Surrogate-model predictions

| Crystal | Method | Remark | Work of separation [J/m^2] |
|---|---|---|---|
| film of orthorhombic Sr2In2O5(100) on pyrite-type PtAs2(100) | estimated r²SCAN+rVV10 | - | 1.87 |
| Ba(110) on Al2O3(01−12) (corundum structure) | estimated r²SCAN+rVV10 | this method failed a lab check: a work of adhesion's change between two substrates | 0.94 |
| film of orthorhombic K2Se3(100) on rhombohedral GeTe(11-20) | estimated r²SCAN+rVV10 | - | 0.56 |
| Cu(111) deposited on BaO-terminated cubic perovskite-structured BaSnO3(001) | estimated r²SCAN+rVV10 | this method failed a lab check: a work of adhesion's change between two substrates | 0.73 |
| film of trigonal CaMg2As2(0001) on hexagonal ZnS(10-10) [4H polytype] | estimated r²SCAN+rVV10 | - | 0.75 |
| film of delafossite PtCoO2(0001) on monoclinic Cu6Sn5(100) | estimated r²SCAN+rVV10 | - | 4.2 |
| R3m InSe(0001) on P-421m BaSe3(101) | estimated r²SCAN+rVV10 | - | 0.28 |
| film of Co2Si-type Ni2Ge(101) on hexagonal BaAg5(10-10) | estimated r²SCAN+rVV10 | - | 1.87 |
| film of TaN(10-11) [P-62m] on ε-Ni3N(11-21) | estimated r²SCAN+rVV10 | - | 3.46 |
| Al(001) on TiO2(001) (brookite structure) | estimated r²SCAN+rVV10 | this method failed a lab check: a work of adhesion's change between two substrates | 1.32 |
| film of monoclinic TaSb2(001) on hexagonal AlN(10-10) | estimated r²SCAN+rVV10 | this method failed a lab check: work of separation | 2.71 |
| film of monoclinic NdPO4(010) on tetragonal SnO(001) | estimated r²SCAN+rVV10 | - | 0.26 |
| film of cubic CoAl2O4(100) on cubic perovskite KTaO3(110) | estimated r²SCAN+rVV10 | - | 2.42 |
| Pd(111) deposited on TiSi2(111) (C49 type) | estimated r²SCAN+rVV10 | this method has passed no lab check, and failed one on pairs that react | 4.1 |
| P63/mmc Ti(0001) on Fd-3m ZrMo2(111) | estimated r²SCAN+rVV10 | - | 5.28 |
| film of orthorhombic Pd3S(001) on cubic RuAl(110) | estimated r²SCAN+rVV10 | - | 3.38 |